ML estimates for known or invented materials.

Compound  Symmetry  System  Method  VBM depth below vacuum [eV]
TiScAsO6  P-31c  (0001) surface, from the bulk band edges  ML-HSE06  9.65